According to ML-r2SCAN, Sr$_2$MnPd$_4$Ru$_8$Au [R-3m] has an interconnect figure of merit ρλ of 15.4 ×10⁻¹⁶ Ω m².